ML-r²SCAN+rVV10 with HSE06 band edges predicts that an AlN(10-10)/K3As(0001) heterostructure has a hole barrier from AlN into K3As of -2.69 eV. ML-r²SCAN+rVV10 with HSE06 band edges predicts that a RbDyO2(10-14)/SrCl2(110) heterostructure (remark: 4f levels left out) has a hole barrier from RbDyO2 into SrCl2 of 1.42 eV. ML-r²SCAN+rVV10 with HSE06 band edges gives a PdSe(100)/InP(110) heterostructure, lattice match 2 a hole barrier from PdSe into InP of 0.09 eV. ML-r²SCAN+rVV10 with HSE06 band edges predicts that a MoO3(100)/SiO2(101) (I-42d) heterostructure has a hole barrier from MoO3 into SiO2 of 0.37 eV. ML-r²SCAN+rVV10 with HSE06 band edges gives Fm-3m SrTe(100) on Fm-3m SrS(100) a hole barrier from SrTe into SrS of 1.15 eV. ML-r²SCAN+rVV10 with HSE06 band edges predicts that a Te2SO7(010)/BaGeF6(11-20) heterostructure has a hole barrier from Te2SO7 into BaGeF6 of 1.14 eV. ML-r²SCAN+rVV10 with HSE06 band edges gives an AgI(110)/CaAgAs(10-10) heterostructure a hole barrier from AgI into CaAgAs of -1.86 eV. ML-r²SCAN+rVV10 with HSE06 band edges gives a tetragonal ZrO2(100)/BaSnO3(100) heterostructure a hole barrier from ZrO2 into BaSnO3 of -0.27 eV. ML-r²SCAN+rVV10 with HSE06 band edges gives an AlN(11-20)/Mg2Si(111) heterostructure a hole barrier from AlN into Mg2Si of -2.92 eV. ML-r²SCAN+rVV10 with HSE06 band edges gives P21/m ZrSe3(001) on Pmn21 AgCd2GaS4(010) a hole barrier from ZrSe3 into AgCd2GaS4 of 0.50 eV. ML-r²SCAN+rVV10 with HSE06 band edges gives a CaF2(111)/KHgF3(100) heterostructure a hole barrier from CaF2 into KHgF3 of -2.40 eV. ML-r²SCAN+rVV10 with HSE06 band edges predicts that Pnma SrIn2O4(100) on I-42d CuAlTe2(001) has a hole barrier from SrIn2O4 into CuAlTe2 of -2.54 eV. ML-r²SCAN+rVV10 with HSE06 band edges predicts that a BiOF(001)/rhombohedral Ga2O3(10-11) heterostructure, lattice match 4 has a hole barrier from BiOF into Ga2O3 of 0.52 eV. ML-r²SCAN+rVV10 with HSE06 band edges gives a BaCu2S2(001)/CdAs2O6(10-12) heterostructure a hole barrier from BaCu2S2 into CdAs2O6 of 3.46 eV. ML-r²SCAN+rVV10 with HSE06 band edges predicts that Pnma Sr2Si(001) on R3m BaTiO3(11-20) has a hole barrier from Sr2Si into BaTiO3 of 3.31 eV. ML-r²SCAN+rVV10 with HSE06 band edges gives Fm-3m Li2Se(110) on 4H SiC(0001)A a hole barrier from Li2Se into SiC of -0.62 eV.